* orthorhombic Fe2Ti5O13 [Cmcm]: ML-r²SCAN static dielectric constant ε0 49
* monoclinic CuZn(MoO4)2 [P21/c]: ML-r2SCAN and HSE06 static dielectric constant ε0 10
* Mg4Nb2O9 [P-3c1]: ML-r²SCAN bulk modulus K 157 GPa
* Ra(ClO4)2 [P-3]: ML-r²SCAN E_f -0.7 eV/atom
* melt-quenched amorphous Se-Sn (9 at.% Sn, balance Se): ML-r2SCAN+rVV10 (remark: a learned potential made the glass) Young's modulus (Y) 13 GPa
* AgAlTe2(101) deposited on CuAlS2(101): ML-r2SCAN+rVV10 with HSE06 band edges ΔEv (film relative to the substrate) 0.5 eV
* P-6m2 MoP(10-10) on Ia-3 Gd2O3(110): ML-r2SCAN+rVV10 with HSE06 band edges (remark: this method failed a lab check; 4f levels left out) n-type Schottky barrier 2.0 eV
* monoclinic Ca2Co2ZnHf3 [Cm]: ML-r²SCAN elastic shear modulus 30 GPa
* junction between In0.5Al0.1875Ga0.3125P and Si1−xGex (x = 0.40625) grown on Ge(110): ML-HSE06 with spin–orbit coupling (remark: this method failed a lab check) ΔEv (first layer relative to the second layer) -0.7 eV
* Mn3In2 [R-3m]: ML-r²SCAN E_f 0.0 eV/atom
* tetragonal La3Cu2 [I4/mmm], (110) face: ML-r²SCAN E_vac − EF 2.8 eV
* rhombohedral strontium carbodiimide [R-3c], (11-20) face, from the bulk band edges: ML-r²SCAN IP 4.5 eV
* Ni(Sc) alloy at 800 K: ML-r²SCAN Gibbs energy of GB segregation -0.9 eV
* orthorhombic SrPdCo2F8 [Cmmm]: ML-r2SCAN+U electron band mass 11 m_e
* Sn2ZrS5 [C2/m]: ML-r2SCAN+rVV10 E_f -0.9 eV/atom
* rhombohedral ScMg8Pd6 [R-3], (11-20) face: ML-r²SCAN surface energy per unit area 1.1 J m-2
* junction between GaP and GaAs1−xSbx (x = 0.375) grown on GaAs(001): ML-HSE06 with spin–orbit coupling (remark: this method failed a lab check) ΔEv (first layer relative to the second layer) -0.8 eV
* orthorhombic MnCrSeO6 [P21212], selenium vacancy hopping, ion charge: 2, path: the easiest: ML-r2SCAN+U on a learned potential's paths diffusion barrier 1.7 eV
* KBiP2S6 [P21], S and P on each other's sites, charge: 0: ML-r2SCAN+rVV10 total energy change on exchanging the positions of two nearby atoms 3.2 eV
* Al2O3–Pt3Ni interface: ML-r²SCAN (remark: a learned potential made the glass; this method failed a lab check) effective work function 5.2 eV
* LaBiRuO5 [Pnma], (112) surface: ML-r2SCAN+U IP 4.6 eV
* Ga2PoS4 [I4/m], neutral S vacancy, S-rich: ML-r2SCAN+rVV10 defect formation energy 2.5 eV
* KTaO3/KSbO3 on AgTa0.25Nb0.75O3(001): an ML model of a dielectric-dependent hybrid with spin–orbit coupling (remark: this method failed a lab check) ΔEv (first layer relative to the second layer) 0.1 eV
* melt-quenched amorphous CaAlSiON (17.8 at.% Ca, 13.8 at.% Al, 12.9 at.% Si, 38.3 at.% O and 17.2 at.% N): ML-r2SCAN+rVV10 (remark: a learned potential made the glass) per-atom formation energy -2.6 eV/atom
* W7Ta [Im-3m], (110) surface: ML-RPBE E_ads(H) from RPBE -0.7 eV
* orthorhombic RuGa [Immm]: ML-HSE estimated bandgap energy 0.0 eV
* Re(0001) on BiOCl(001) (matlockite structure): ML-r2SCAN+rVV10 with HSE06 band edges n-type Schottky barrier -0.1 eV
* monoclinic HgGe2F6 [C2/c]: ML-r²SCAN electron band mass 1.4 m_e
* rhombohedral Lu2Al3ZnFe2 [R3m]: ML-r²SCAN estimated bandgap energy 0.0 eV
* tetragonal Zr3SiO8 [I-42m], nickel at the zirconium position: ML-r2SCAN with HSE06 band edges (remark: further charges may be stable) (0/+) defect level above the top of the valence band 0.9 eV
* ThMnGe [P63/mmc]: ML-r²SCAN plasma frequency ωp 2.4 eV
* monolayer Bi2Se3 on Td-MoTe2: ML-r2SCAN+rVV10 unrelaxed work of adhesion 0.3 J m-2